Task: estimate the ML-r2SCAN result for Ti2MgSrGe2O10 (P2_1, #4).
Answer: bulk over shear modulus 2.01

Task: estimate the ML-r2SCAN result for AgCl (silver monochloride) (Pa-3, #205).
Answer: vibrational free energy (100 K) 9.7 meV/atom

Q: What does ML-r2SCAN give for AlZnFe2Ba (I-4m2, #119)?
A: The cohesive energy is 3.16 eV/atom.

Q: What does ML-r2SCAN give for Ti2Ni4Zn3 (C2/m)?
A: The density is 7.82 g/cm³.

Task: estimate the ML-r2SCAN result for Sn2CuY8 (C2/m, #12).
Answer: interband ε2 (1 eV) 31.5

Task: estimate the ML-r2SCAN result for Al2SiCN2 (Cmc21).
Answer: electron mass (along c) 0.52 m_e

Q: What does ML-r2SCAN+rVV10 give for rhombohedral CaMgC2O6 (10-11) deposited on trigonal HfS2 (0001)?
A: The interface dipole is 0.12 eV.

Task: estimate the ML-r2SCAN result for SrCa3La8Sc4N14 (P3m1).
Answer: net moment 0.001 μB per atom

Q: What does ML-r2SCAN give for PdIn2O4 (P4/ncc, #130)?
A: The widest phonon gap is 24 cm-1.

Q: What does ML-r2SCAN+rVV10 with HSE06 band edges give for the orthorhombic Ge2ON2 (110)/orthorhombic RuP2 (001) heterojunction?
A: The conduction offset (film less substrate) is 1.05 eV.

Q: What does ML-r2SCAN give for cubic perovskite barium lithium fluoride?
A: The vibrational free energy (1000 K) is -303 meV/atom.

Q: What does ML-r2SCAN give for HfNi9Mn2 (P4/mmm, #123)?
A: The spin polarisation at Fermi level is -25 %.

Task: estimate the ML-r2SCAN result for V3OsN (Pm-3m).
Answer: plasmonic quality −ε1/ε2 at 633 nm 0.08

Task: estimate the ML-r2SCAN+U shifted to the HSE06 gap result for LuBaHP3O10 (C2/c, #15).
Answer: birefringence at 589 nm 0.027

Q: What does ML-r2SCAN shifted to the HSE06 gap give for Nd4MnTe5O15Cl3 (C2, #5)?
A: The Abbe number is 26.8.

Q: What does ML-r2SCAN shifted to the HSE06 gap give for Ga2FeSe4 (I-4, #82)?
A: The refractive index at 589 nm (across c) is 2.59.